Calculated results with some random noise added

formula & symmetry & case & method & transition level above valence band (0/-2) [eV] \\
\hline
monoclinic HfO2 & P21/c & Si on Hf's site next to interstitial O & approximate HSE06 & 2.39 \\